Approximate values: calculated results with some random noise added.

What does approximate HSE06 give for the segregation energy from bulk Si0.5Ge0.5 of Si0.5Ge0.5 on Ge(001) with a substitutional C impurity (Ge or Si site) at the interface (1.55×10¹⁴ per cm²) (remark: the alloy is an ordered stand-in)? about -0.01 eV.
Entry for a F-for-O substitution adjacent to a Ba-for-Hf substitution in monoclinic HfO2: approximate HSE06 metastable trap depth Ec − Et (0/−) = 4.5 eV.
Applied to P42/nmc HfO2(100) on Imma Zn2SnO4(100) [spinel (110)], approximate r²SCAN+rVV10 with HSE06 band edges gives the conduction band lineup (HfO2 measured from Zn2SnO4) as 3.07 eV.
When an O-site vacancy adjacent to a Ti-for-Hf substitution in baddeleyite-type HfO2 is treated with approximate HSE06, the binding energy Eb (energy cost of separating the pair) for neutral defects is 0.74 eV.
For the trap level Et − Ev (2+/0) for F on O's site next to Hf on Ga's site in beta-Ga2O3 (C2/m) (remark: F_O–Hf_Ga(0) has rearranged away from the named sites; at or just beyond a band edge in HSE06), the approximate r2SCAN value is 3.56 eV.
For a system consisting of crystalline Nb3AlN4 on amorphous HfO2 with 7 O/nm² between them (remark: a learned potential made the glass), the approximate r2SCAN unrelaxed W_sep is 5.10 J/m^2.
Note that the approximate r²SCAN+rVV10 with HSE06 band edges conduction band lineup (Ge2Sb2Te5 measured from BaF2) for Ge2Sb2Te5(0001) (P-3m1)/BaF2(111) (Fm-3m) is -4.5 eV.
For the unrelaxed work of adhesion of 1L InSe in contact with Au(100), approximate r²SCAN+rVV10 yields about 0.35 J/m^2.
Using approximate HSE06, we find that the binding energy Eb (energy cost of separating the pair) for neutral defects for a H interstitial adjacent to a Si-for-Ga substitution in cubic GaP is 2.3 eV.
Approximate HSE06+SOC | the antimony dopant replacing silicon at site 1 of atomic plane 3 (coordinated by 4 Si) at the interface between silicon and amorphous Ti0.50Si0.50, sample 17 | change in electron barrier height (ΔΦB,n) | about -0.5 eV
The entry for diffusion of interstitial Pd in BN (P6_3/mmc, hexagonal, neutral charge state) records the approximate HSE06 migration energy barrier Em parallel to the (0 0 1) plane as about 0.04 eV.
In the case of the B dopant occupying void site 2, surrounded by 3 Ti, 2 Ge and 4 Si atoms, in the film of amorphous-Ti0.50(Si,Ge)0.50-on-Si0.5Ge0.5 contact sample 16, the change in electron barrier height (ΔΦB,n) from approximate r²SCAN (VASP, relaxed, k points: 4) is -0.17 eV.
Going by approximate r²SCAN (VASP, relaxed, cutoff ev: 420, datasets: semicore), the change in electron barrier height (ΔΦB,n) for an amorphous Ti0.50Si0.50 contact on Si (sample 6) with As in place of the Si atom at site 11 in the film (adjacent to 5 Ti and 2 Si) should be -0.18 eV.
For the EF − Ev at the interface for an α-FeSi2 contact on ZnO(10-10) (remark: this method failed its lab check), the approximate r²SCAN with HSE06 band edges value is 3.0 eV.
For the change in band lineup (In0.5Al0.5As minus In0.5Ga0.5As) for an interfacial Sc impurity occupying the Al, Ga or In site in the In0.5Al0.5As-on-In0.5Ga0.5As(001) heterostructure (1.44×10¹⁴ per cm²), the approximate r2SCAN value is about 0.01 eV.
